Surrogate-model predictions

{"compound": "bulk hexagonal BN", "system": "B on N's site next to Lu on B's site", "method": "ML-HSE06", "remark": "shallow levels aren't counted", "+3/+2 thermodynamic level (from VBM) [eV]": 0.6}
{"compound": "alpha-Al2O3", "system": "Y_Al-Cl_i pair", "method": "ML-estimated HSE06", "remark": "shallow levels aren't counted", "+1/0 level, VBM-referenced [eV]": 3.2}
{"compound": "monoclinic HfO2", "system": "C on Hf's site next to S on O's site", "method": "ML-HSE06", "energy lowering upon pairing, C_Hf(0) + S_O(0) → C_Hf–S_O(0) [eV]": 2.68}
{"compound": "HfZrO4", "space_group": "Pc", "system": "complex of Ga in place of one Zr atom and La in place of one Hf atom, an ordered alloy", "method": "estimated HSE06", "remark": "shallow levels aren't counted", "+1/0 level, VBM-referenced [eV]": 0.63}
{"compound": "α-quartz SiO2", "system": "Cd_Si-Nb_Si complex", "method": "ML-estimated HSE06", "remark": "shallow levels aren't counted", "E(0/-1) − E_VBM [eV]": 2.12}
{"compound": "β-Ga2O3", "system": "substitutional S on the O site and Cu at a site normally held by Ga on neighbouring sites", "method": "surrogate HSE06", "binding energy (positive if they attract) (Cu_Ga(-1) + S_O(0) → Cu_Ga–S_O(-1)) [eV]": 0.76}
{"compound": "CaF2", "space_group": "Fm-3m", "system": "complex of the K-on-Ca substitution and an extra O atom between lattice sites at nearest-neighbour separation", "method": "surrogate HSE06", "binding energy of the pair in charge state 0 [eV]": 1.19}
{"compound": "SiGe, ordered as zinc blende (the real alloy is random)", "system": "Se at a site normally held by Si with a single Sb atom replacing Si as its nearest neighbour", "method": "ML-predicted HSE06", "stabilization energy of the pair in Sb_Si(+1) + Se_Si(0) → Sb_Si–Se_Si(+1) [eV]": 0.16}
{"compound": "CSi", "space_group": "P6_3mc", "system": "vanadium–vacancy pair moving on the carbon sublattice, 4H, singly negative", "method": "ML-r²SCAN", "migration barrier [eV]": 4.62}
{"compound": "bixbyite Sc2O3", "system": "Be_int^+2", "method": "ML-r2SCAN", "energy barrier for diffusion (excluding formation) [eV]": 1.55}
{"compound": "monoclinic ZrO2", "system": "complex of a single Y atom replacing Zr and the Mn_Zr substitutional defect at nearest-neighbour separation", "method": "ML-HSE06", "remark": "shallow levels aren't counted", "+1/0 ionization level above the VBM [eV]": 0.76}
{"compound": "AlN", "space_group": "P63mc", "system": "+2 state of interstitially diffusing Mn, wurtzite", "method": "ML-estimated r2SCAN", "long-range migration barrier [eV]": 1.97}
{"compound": "diamond cubic Si", "space_group": "Fd-3m", "system": "Ni interstitial beside a Cu interstitial", "method": "ML-predicted HSE06", "charge-conserving binding energy for Cu_i(+1) + Ni_i(0) → Cu_i–Ni_i(+1) [eV]": 0.12}
{"compound": "wurtzite GaN", "system": "complex of an As atom occupying a N site and a F_N substitution", "method": "ML-HSE06", "binding energy for all-neutral constituents [eV]": 0.84}
{"compound": "2H-WS2", "system": "N on the S site next to a F atom at an interstitial site", "method": "estimated HSE06", "remark": "shallow levels aren't counted", "thermodynamic -1/-2 level above the valence band [eV]": 0.71}
{"compound": "GaAs", "system": "substitutional Mn on the Ga sublattice diffusing with a Ga vacancy, q = -4, zinc-blende", "method": "ML-predicted r2SCAN", "migration energy [eV]": 2.02}
{"compound": "germanium", "system": "diffusing Mn interstitials with charge +1", "method": "estimated r2SCAN", "rate-limiting migration barrier [eV]": 0.34}
{"compound": "fcc Ir", "system": "vacancy-assisted O on Ir sites (with V_Ir)", "method": "ML-r2SCAN", "migration barrier [eV]": 1.55}
{"compound": "hafnon (HfSiO4)", "system": "nearest-neighbor pair of an extra, interstitial H atom and a Br atom occupying an O site", "method": "ML-HSE06", "complex binding energy with E_F at mid-gap [eV]": -0.09}